# Neural-network predictions for materials that may not exist (not simulated directly)

Cs4BeH6 [Cm]
functional: ML-r2SCAN+rVV10
conduction-band effective mass: 0.95 m0